Machine-learning estimates, not calculations

ML-estimated r²SCAN+rVV10 run on Fm-3m GdSb(100) on F-43m ScNiBi(100) (remark: this method failed a lab check: work of separation) finished: work of separation = 1.89 J m-2
ML-estimated r²SCAN+rVV10 run on PdCu3 (110) [Pm-3m]/HoRh (100) [Pm-3m] interface finished: work of separation = 3.73 J m-2
ML-estimated r²SCAN+rVV10 run on NiSi2 (110) [Fm-3m]/AgScO2 (11-20) [R-3m] interface (remark: this method failed a lab check: work of separation) finished: work of separation = 1.15 J m-2
ML-estimated r²SCAN+rVV10 run on AgLaOS (102) [P4/nmm]/InGaAs2 (100) [P-4m2] [zincblende (110)] interface finished: work of separation = 0.78 J m-2
ML-estimated r²SCAN+rVV10 run on Fm-3m RbF(100) on Fm-3m Mg2Sn(110) finished: work of separation = 0.63 J m-2
ML-estimated r²SCAN+rVV10 run on Fd-3m NdPt2(110) on C2/c Ta6S(10-1) finished: work of separation = 3.75 J m-2
ML-estimated r²SCAN+rVV10 run on Cd (0001) [P6_3/mmc]/Ni3S2 (10-11) [R32] interface finished: work of separation = 0.97 J m-2
ML-estimated r²SCAN+rVV10 run on MoP (10-11) [P-6m2]/Ti3B4 (001) [Immm] interface finished: work of separation = 4.04 J m-2
ML-estimated r²SCAN+rVV10 run on ThNi2 (10-10) [P6/mmm]/ZnSb (100) [Pbca] interface (remark: this method failed a lab check: work of separation) finished: work of separation = 2.89 J m-2
ML-estimated r²SCAN+rVV10 run on NaScO2 (0001) [R-3m]/AlGaN2 (100) [Pmc2_1] [wurtzite (11-20)] interface finished: work of separation = 0.91 J m-2
ML-estimated r²SCAN+rVV10 run on LaSeF (10-12) [P6_3/mmc]/CuInS2 (101) [I-42d] interface finished: work of separation = 0.7 J m-2
ML-estimated r²SCAN+rVV10 run on Pt2Ge3 (001) [Pnma]/HfTe2 (0001) [P-3m1] interface finished: work of separation = 0.54 J m-2
ML-estimated r²SCAN+rVV10 run on TaIr3 (100) [Pm-3m]/ZnSnP2 (100) [I-42d] interface (remark: this method failed a lab check: work of separation) finished: work of separation = 3.51 J m-2
ML-estimated r²SCAN+rVV10 run on HgF2 (100) [Fm-3m]/LiBr (100) [Fm-3m] interface finished: work of separation = 1.03 J m-2
ML-estimated r²SCAN+rVV10 run on CuAlS2 (110) [I-42d]/HfO2 (001) [P4_2/nmc] interface finished: work of separation = 1.27 J m-2
ML-estimated r²SCAN+rVV10 run on Mg (0001) deposited on RhSi (110) (remark: this method has passed no lab check, and failed one on pairs that react) finished: work of separation = 2.01 J m-2